Properties predicted by machine learning (not simulated directly).

Calculations on gallium on the boron site in B₃Ga₅O₁₂ (space group Ia3̄d, no. 230) with ML-DD-RSH-CAM (remark: further charges may be stable) yield a (0/+1) thermodynamic transition level above the valence band edge of 2.01 eV.

Calculations on OsBa₂RbO₅ (space group Immm, no. 71) with ML-HSE06 hybrid DFT yield a predicted E_gap of 2.43 eV.